YRhAs₂ (Cmcm) was studied in ML-HSE06, where its predicted energy gap equals 0.0 eV. Rb₂InAlSi₄As₈ (P4̄) was studied in ML-r2SCAN, where its modulus of rigidity (G) equals 24 GPa. ZrAg on a c-BN(001) substrate was studied in ML-r2SCAN, where its interfacial energy equals 2.7 J/m2. Within ML-r2SCAN, Ta₄NbReSi₃Ag₂ (C2) is found to have a modulus of rigidity (G) of 92 GPa.